Estimates for ideal, clean interfaces

crystal & method & remark & work of separation [J/m2] \\
\hline
Au(001) on CeO2(111) (fluorite structure) & ML-r2SCAN+rVV10 & this method failed a lab check: a work of adhesion's change between two substrates & 0.82 \\
rhombohedral Bi(0001)/hexagonal PtSn(101̄1) & ML-r2SCAN+rVV10 & - & 1.24 \\
cubic NbN(100)/cubic GdSb(100) & ML-r2SCAN+rVV10 & - & 1.78 \\
rhombohedral Ni₃C(112̄3)/hexagonal Pt₂Ge(101̄0) & ML-r2SCAN+rVV10 & - & 3.55 \\
Pm-3m BaZrO3(100) on P3121 Se(10-10) & ML-r2SCAN+rVV10 & - & 0.52 \\
Fm-3m Al(100) on P63mc CuI(10-10) & ML-r2SCAN+rVV10 & this method failed a lab check: work of separation & 0.8 \\
Im-3m W(100) on Cmcm Fe3Al2Si4(021) & ML-r2SCAN+rVV10 & - & 4.73 \\
orthorhombic Ca₂SnO₄(101)/hexagonal TlInS₂(0001) & ML-r2SCAN+rVV10 & - & 0.4 \\
I41/amd YSi2(001) on Fd-3m C(100) & ML-r2SCAN+rVV10 & this method failed a lab check: work of separation & 3.8 \\
cubic ScAl₃(110)/cubic ZrRh₃(100) & ML-r2SCAN+rVV10 & - & 4.74 \\
Pm-3m AuZn(110) on F-43m Li2AgSb(110) & ML-r2SCAN+rVV10 & this method failed a lab check: work of separation & 1.69 \\
Ti(0001) coating on TaN-terminated TaN(112̄1) (ε-TaN type) & ML-r2SCAN+rVV10 & this method has passed no lab check, and failed one on pairs that react & 4.34 \\